ML-r²SCAN+rVV10 predicts that Ac2AgInSr2Tl (P1, no. 1) has an E_f of -0.40 eV per atom.
ML-r²SCAN predicts that Al2Co2Ni4Si3Ti (P-3m1, no. 164) has a G-modulus of 92 GPa.